Machine-learning estimates, not calculations

According to surrogate HSE06 hybrid DFT, Cu on Zn's site next to interstitial Mn in wurtzite ZnO in P63mc (remark: shallow levels aren't counted) has a (1+/0) donor level below the conduction band of 0.57 eV.

At the surrogate HSE06 hybrid DFT level, Fe on Hf's site next to interstitial Mn in HfO2 in Pca21 (remark: shallow levels aren't counted) shows a (4+/3+) transition level below the conduction band of 5.22 eV.

According to ML-predicted HSE06 hybrid DFT, the (Zr_i + B_Zr) complex in monoclinic zirconium oxide in No. 14 (remark: shallow levels aren't counted) has a (4+/3+) transition level above the valence band of 0.05 eV.

According to estimated HSE06 hybrid DFT, the (Zr_W + Sc_W) complex in 2H-tungsten disulphide (remark: shallow levels aren't counted) has a (2-/3-) triple acceptor level above the valence band of 1.23 eV.

At the estimated HSE06 hybrid DFT level, diffusion of Zn-site Ti via Zn vacancies in zinc-blende ZnS (1- charge state) shows a migration barrier of 1.56 eV.

According to ML-HSE06 hybrid DFT, the (H_i + Sn_In) complex in InGaZnO4 (indium gallium zinc oxide) in No. 10 (an ordered alloy) has a pair binding energy (Sn_In^• + H_i^• ⇌ (Sn_In–H_i)^••, isolated defects minus complex) of -0.39 eV.

At the ML-predicted HSE06 hybrid DFT level, interstitial Co next to interstitial O in diamond-cubic Ge in Fd-3m shows a pair binding energy (Fermi energy at the conduction band edge, isolated defects minus complex) of 0.35 eV.

According to ML-predicted HSE06 hybrid DFT, the (S_As + Mn_Ga) complex in GaAs (gallium(III) arsenide) has a pair binding energy (Mn_Ga^× + S_As^• ⇌ (Mn_Ga–S_As)^•, isolated defects minus complex) of 0.37 eV.

At the estimated HSE06 hybrid DFT level, the (V_O + Si_Sn) complex in tetragonal rutile stannic oxide (remark: shallow levels aren't counted) shows a (1+/0) donor level above the valence band of 2.8 eV.

At the estimated HSE06 hybrid DFT level, the (H_i + Sr_Al) complex in rhombohedral lanthanum aluminum oxide (remark: shallow levels aren't counted) shows a (1+/0) donor level below the conduction band of 4.66 eV.

At the ML-predicted HSE06 hybrid DFT level, the (In_Zr + Fe_Hf) complex in ordered Hf0.5Zr0.5O2 in No. 7 (an ordered alloy) shows a pair binding energy (Fe_Hf′′′′ + In_Zr′ ⇌ (Fe_Hf–In_Zr)′′′′′, isolated defects minus complex) of -0.34 eV.

According to ML-predicted HSE06 hybrid DFT, the (O_i + Fe_i) complex in AlAs (aluminium arsenide) has a pair binding energy (Fe_i^• + O_i^× ⇌ (Fe_i–O_i)^•, isolated defects minus complex) of 0.35 eV.

At the estimated HSE06 hybrid DFT level, the (H_i + Ta_Ga) complex in GaN (gallium(III) nitride) (remark: shallow levels aren't counted) shows a (1+/0) donor level above the valence band of 2.78 eV.

According to ML-HSE06 hybrid DFT, the (V_B + La_B) complex in c-boron nitride has a pair binding energy (La_B^• + V_B^× ⇌ (La_B–V_B)^•, isolated defects minus complex) of 3.46 eV.

According to estimated HSE06 hybrid DFT, the (Ni_i + Cl_i) complex in anatase (titania) has a pair binding energy (Cl_i′ + Ni_i^× ⇌ (Cl_i–Ni_i)′, isolated defects minus complex) of 0.37 eV.

At the ML-predicted r2SCAN meta-GGA level, Hf_i diffusion in β-gallia (2+ charge state) shows a migration barrier of 1.83 eV.